{"compound": "Se3H16Cd2Sr2O14S3", "space_group": "P-1", "method": "ML-r2SCAN+rVV10", "distance to the next valence band [eV]": 0.023}
{"compound": "I4/mmm Mn2Au(001) on Fm-3m CoSi2(111)", "method": "ML-r2SCAN+rVV10", "shortest distance across [Å]": 2.37}
{"compound": "Sr3YTh3S8", "space_group": "P-31m", "method": "ML-r2SCAN+rVV10", "states at Fermi level with spin-orbit coupling [per eV per atom]": 0.407}
{"compound": "P-1 Ca2V2O7(101) on a Pm-3m YZn(110) substrate", "method": "ML-r2SCAN+rVV10", "shortest distance across [Å]": 2.14}
{"compound": "MnCuAuAl", "space_group": "P3m1", "method": "ML-DFT (r2SCAN)", "absorption of a small sphere in water (400 to 700 nm) [μm²/μm³]": 18.3}
{"compound": "TiO2(100) (rutile structure) with a Ba(110) overlayer", "method": "ML-r2SCAN+rVV10", "remark": "this method failed a lab check", "work of adhesion (at most twice the metal's surface energy) [J/m²]": 0.83}
{"compound": "Ba2Ca22Zn11Rh3", "space_group": "I4/mcm", "method": "ML-DFT (r2SCAN)", "highest plasma frequency [eV]": 2.01}
{"compound": "Sm3NiGaS7", "space_group": "P63", "method": "ML-r2SCAN+rVV10", "isochoric specific heat at 298 K [J/(g K)]": 0.337}
{"compound": "NiSn(VO4)2", "space_group": "C2/m", "system": "at T = 300 K", "method": "ML-DFT (r2SCAN)", "lattice thermal conductivity (c) [W/(m K)]": 8.5}
{"compound": "La4Pd12Si", "space_group": "Im-3m", "method": "ML-DFT (r2SCAN)", "colour CIELAB (L*)": 73.6}
{"compound": "LaPtIn", "space_group": "P-62m", "method": "ML-DFT (r2SCAN)", "lowest plasma frequency [eV]": 2.92}
{"compound": "Ni4RuCu4", "space_group": "I4/mmm", "method": "ML-DFT (r2SCAN)", "Curie Weiss temperature [K]": 510}